Machine-learning estimates, not calculations

At the surrogate HSE06 level, the 1NN complex of a single W atom replacing Hf with Zr at a site normally held by Hf in HfO2 (Pca21) (remark: shallow levels aren't counted) shows a 0/-1 level, VBM-referenced of 4.83 eV.